Estimates, from a fitted model

Columns: ML-estimated volume per atom [Å³]; ML-estimated Debye temperature Θ_D [K]
Li9Cd2Se7 is 20.6 280
SeH6Au2SCl4 is 17.62 140
K0.96Rb0.04ZnH5C2P2O6 is 11.39 340
RbYS2O6 is 16.23 290
hexagonal CrHg3 (space group P63/mmc, no. 194) is 19.92 130
SrH2C4O4 is 11.41 330
Rb3CrCl7 is 28.8 160
Na3AlP0.1As1.9 is 24.1 270
SiCBr3F3 is 24.6 130
Na2PtS2 is 20.2 230
Cd(ClO3)2 is 15.20 230
K18Ta3LaAs10O6 is 28.2 200
monoclinic Ag2H12C3Se3Br2N6 (space group P2/c, no. 13) is 13.85 180
Cl6N5 is 22.5 160
HgW3Ho7 is 25.1 210
H4Ag2NiB6Cl2 is 12.19 280
KSrO2N6 is 15.01 290
Re2Ru4O13 is 10.71 480
Zr4Sn3Ge is 21.3 330
Gd5Mg5Pd12Fe4Si6 is 16.93 290
Y2B4O9 is 9.73 750
Li3AsSO3 is 12.88 430
LaH11C5O8 is 9.74 320
Sr0.3Ba1.7CoO2Cu2S2 is 17.24 260